Surrogate-model predictions

1. Ga2O3 (C2/m), vacancy-mediated P_O (V_O partner) in the -1 charge state, β-phase: estimated r2SCAN migration enthalpy 3.81 eV
2. silicon, Ca_Si–V_Si complex with charge 0: ML-r2SCAN activation energy for migration 2.34 eV
3. 4H-SiC, O interstitial next to an extra Li atom between lattice sites: surrogate HSE06 charge-neutral pair binding energy 1.06 eV
4. hafnon, HfSiO4, complex of a Mg_Hf substitution and Zr substituting for Si: ML-estimated HSE06 (remark: shallow levels aren't counted) ε(+1/0) referenced to the valence band edge 0.43 eV
5. h-BN (P63/mmc), complex of silver replacing a boron atom and aluminum substituting for boron: surrogate HSE06 (remark: shallow levels aren't counted) transition level below conduction band (-1/-2) 2.49 eV
6. wurtzite ZnO, Cu on Zn's site next to interstitial Na: ML-predicted HSE06 (remark: shallow levels aren't counted) energy of the +1/0 transition above the valence band top 1.86 eV
7. monoclinic HfO2, iron replacing a hafnium atom next to sulfur in place of one oxygen atom: estimated HSE06 reaction energy gain for Fe_Hf(0) + S_O(+4) → Fe_Hf–S_O(+4) 2.34 eV
8. hexagonal La2O3, complex of a C atom occupying an O site and Sc substituting for La: estimated HSE06 (remark: shallow levels aren't counted) ε(+2/0) measured down from the conduction band edge 2.1 eV
9. alpha-quartz SiO2 (P3221), complex of the Ba-on-Si substitution and substitutional Al on the Si site at nearest-neighbour separation: ML-estimated HSE06 (remark: shallow levels aren't counted) transition level above valence band (-2/-3) 4.79 eV
10. tetragonal SrTiO3 (I4/mcm), nearest-neighbour pair of Be substituting for Sr and S on the O sublattice: ML-estimated HSE06 pair binding energy at total charge +6 1.68 eV
11. wurtzite GaN (P63mc), Ag replacing a Ga atom next to a vacant N site: estimated HSE06 fixed-charge binding energy for Ag_Ga(0) + v_N(+2) → Ag_Ga–v_N(+2) 2.28 eV
12. GaAs (F-43m), Ag hopping via vacancies, zinc-blende, on Ga's site, paired with a vacancy of Ga, charge -5: ML-r2SCAN rate-limiting migration barrier 1.95 eV
13. zinc-blende SiGe (F-43m), N replacing a Ge atom paired with an extra, interstitial O atom, an ordered alloy: ML-HSE06 binding energy (positive if they attract) (Fermi level at the conduction band's bottom) 0.97 eV
14. rock-salt MgO, first-neighbour pair formed by Cd on the Mg sublattice and Al occupying one Mg site: ML-estimated HSE06 binding energy (positive if they attract) (between neutral defects) 0.65 eV
15. theta-Al2O3 (C2/m), B on the Al site next to Hf on the Al site: ML-predicted HSE06 binding energy evaluated at the conduction band's bottom 0.77 eV
16. rutile SnO2 (P42/mnm), Ta in place of one Sn atom beside B on the Sn site: ML-predicted HSE06 binding energy (positive if they attract) (B_Sn(-1) + Ta_Sn(+1) → B_Sn–Ta_Sn(0)) 0.7 eV
17. β-Si3N4, nearest-neighbour pair of C occupying one Si site and the In_Si substitutional defect: surrogate HSE06 binding energy (positive if they attract) (Fermi level at the conduction band's bottom) -1.06 eV
18. Ru, Ru-site I with an adjacent Ru vacancy, hcp: ML-predicted r2SCAN migration barrier 2.3 eV
19. bixbyite Sc2O3, F on O's site next to Ti on Sc's site: ML-predicted HSE06 (remark: shallow levels aren't counted) (+1/0) level measured from the valence band maximum 4.49 eV
20. InGaZnO4 (P2/m), Ga at a site normally held by O and a single H interstitial on neighbouring sites, an ordered alloy: ML-HSE06 binding energy (positive if they attract) (Ga_O(+3) + H_i(+1) → Ga_O–H_i(+4)) -0.94 eV
21. wurtzite AlN, B on Al's site next to W on Al's site: estimated HSE06 pair binding energy for a Fermi level at the conduction band's bottom 0.55 eV
22. tetragonal ZrO2, Al interstitial, q = +1: ML-r2SCAN energy barrier for diffusion (excluding formation) 1.75 eV
23. CdTe, mobile interstitial Ti carrying total charge +3, zinc-blende: ML-estimated r2SCAN kinetic barrier to long-range diffusion 1.13 eV
24. rhombohedral LaAlO3, mobile interstitial Sb with charge +1: ML-estimated r2SCAN rate-limiting migration barrier 1.11 eV